Neural-network predictions for materials that may not exist (not simulated directly).

We ran ML-r2SCAN meta-GGA on WZrOxNy glass (W:Zr = 96:4, O:N = 50:50) (remark: a learned potential made the glass) and found that its ε(0) is 19.